Formula  Symmetry  Method  Resistivity times mean free path [×10⁻¹⁶ Ω m²]
Ba$_{5}$Ni$_{2}$  C2/c, #15  ML-r²SCAN  52
Ca$_{8}$Pd$_{2}$Al  C2/m, #12  ML-r²SCAN  30